Predictions of a model fitted to DFT for possibly hypothetical materials (not first-principles results)

Compound & Theory & Remark & Schottky barrier Φ$_n$ [eV] \\
\hline
monolayer PdS2 on NiSi2(110) & ML-r2SCAN+rVV10 with HSE06 band edges & this method failed a lab check & 0.68 \\